A fitted model's guesses for known or invented materials:

We ran ML-r²SCAN on rhombohedral Y$_5$Au$_3$ (R3, No. 146) and found that its predicted energy band gap is 0.00 eV. When HfZn2 on 6H-SiC(0001) is calculated with ML-r2SCAN with HSE06 band edges (remark: this method failed a lab check), the Schottky barrier Φ$_n$ is 0.75 eV. We ran ML-r²SCAN on glassy Ge–Ti–O (23.3 at.% Ge, 10 at.% Ti and 66.7 at.% O) (remark: a learned potential made the glass) and found that its dielectric constant κ (static) is 8.5. When the Hf$_2$Ga/H-terminated diamond(001) metal-semiconductor junction is calculated with ML-r²SCAN, the interfacial energy σ is 1.92 J/m^2. When Si2N3H (P-3) is calculated with ML-HSE06, the predicted energy band gap is 6.39 eV. When hexagonal LiZr$_3$Ta$_3$O (P$\bar{6}$m2, No. 187) is calculated with ML-r²SCAN, the ρ(300 K) is 64 micro-ohm cm. When GeS(001) deposited on AgI(110) is calculated with ML-r2SCAN+rVV10 with HSE06 band edges, the valence band offset of GeS with respect to AgI is 0.62 eV. When tetragonal TaNi$_2$Ir (P4/mmm, No. 123) is calculated with ML-r²SCAN, the G is 132 GPa.